{"compound": "CsUSbO6", "space_group": "P41, no. 76", "system": "temperature: 300", "method": "ML-r2SCAN", "r2SCAN-BTE orientationally averaged lattice thermal conductivity at 300 K in the isotopically pure limit [W/(m K)]": 1.35}